ML estimates for known or invented materials:

ML-r2SCAN run on Sc4N2Te2O (C2/m, no. 12) finished: high-frequency dielectric constant = 9.0
ML-r2SCAN and r2SCAN+rVV10 run on Cs5AgBi2 (P321, no. 150) finished: high-frequency dielectric constant = 6.99